Q: What does ML-r2SCAN+rVV10 give for KIn3Se4 (I422)?
A: The SOC-corrected formation energy is -0.81 eV per atom.

Task: estimate the ML-r2SCAN+U result for Bi2CoWO6 (R3).
Answer: SOC-corrected formation energy -1.47 eV per atom

Q: What does ML-r2SCAN+rVV10 give for Sc3Sb (P42/n)?
A: The SOC-corrected formation energy is -0.67 eV per atom.

Task: estimate the ML-DFT (r2SCAN) result for HfRu5Al4 (P4/mmm).
Answer: SOC-corrected formation energy -0.72 eV per atom

Task: estimate the ML-DFT (r2SCAN) result for SrAgAuSn2 (I-4m2).
Answer: SOC-corrected formation energy -0.46 eV per atom

Q: What does ML-DFT (r2SCAN) give for Pa2NbZn3Co3NiPd2 (I-4m2)?
A: The SOC-corrected formation energy is -0.27 eV per atom.

Task: estimate the ML-DFT (r2SCAN) result for Rh2Pt4AsSn (Amm2).
Answer: SOC-corrected formation energy -0.25 eV per atom

Task: estimate the ML-DFT (r2SCAN) result for TiVScIr (Imm2).
Answer: SOC-corrected formation energy -0.60 eV per atom

Q: What does ML-DFT (r2SCAN) give for Ca3Hf6InPt16 (P-3m1)?
A: The SOC-corrected formation energy is -1.03 eV per atom.

Q: What does ML-r2SCAN+rVV10 give for Ba3MgZn2As6 (P31m)?
A: The SOC-corrected formation energy is -0.93 eV per atom.

Q: What does ML-r2SCAN+rVV10 give for SrCdSb2 (I4/mmm)?
A: The SOC-corrected formation energy is -0.70 eV per atom.

Q: What does ML-DFT (r2SCAN) give for Zr3Zn2NiRh4Au2 (Cm)?
A: The SOC-corrected formation energy is -0.67 eV per atom.

Q: What does ML-DFT (r2SCAN) give for Co3In2 (R-3m)?
A: The SOC-corrected formation energy is 0.10 eV per atom.

Task: estimate the ML-DFT (r2SCAN) result for Mg3Pd12Au (P4/mmm).
Answer: SOC-corrected formation energy -0.37 eV per atom

Q: What does ML-DFT (r2SCAN) give for Hf24Zr3Cu8Ir3Rh (P4/nmm)?
A: The SOC-corrected formation energy is -0.31 eV per atom.

Q: What does ML-DFT (r2SCAN) give for CaLaPt2Sb2 (P-3m1)?
A: The SOC-corrected formation energy is -1.18 eV per atom.